Surrogate-model predictions

- YF3 (010)/HfS3 (001): ML-r2SCAN+rVV10 work of separation 0.26 J m-2
- Au (100)/TiSb2 (101): ML-r2SCAN+rVV10 work of separation 2.07 J m-2
- Sb2Te (0001)/Pd4Se (001): ML-r2SCAN+rVV10 work of separation 2.25 J m-2
- LiAlSi (100)/SrS (100): ML-r2SCAN+rVV10 work of separation 1.29 J m-2
- LaOBr (001)/AlAs (110): ML-r2SCAN+rVV10 work of separation 0.18 J m-2
- BN (0001) (layered boron nitride structure) with a Pt3Sn (111) overlayer: ML-r2SCAN+rVV10 (remark: this method failed its lab check) work of separation 0.44 J m-2
- Tb2O2Te (103)/Bi2GeTe4 (0001): ML-r2SCAN+rVV10 work of separation 0.38 J m-2
- WSi2 (110)/NaLuS2 (10-14): ML-r2SCAN+rVV10 (remark: this method failed a lab check: work of separation) work of separation 1.11 J m-2